Estimates, from a fitted model

Columns: ML-estimated rigidity modulus [gigapascals]; ML-estimated modulus of compression [GPa]; ML-estimated Debye temperature Θ_D [kelvins]
Nb4RhN4 150 280 500
NbCoV 71 210 390
Ag₂Ga₀.₀₃Si₀.₉₇Se₃ 13 45 180
Ba2Zn2P2O9 32 65 360
Gd₂BaAl₂O₇ 90 160 510
Fe2Se3 18 34 210
Ce₀.₆Nd₀.₄ 15 26 140
TaNbFe₂O₈ (P4₂/mnm) 80 210 520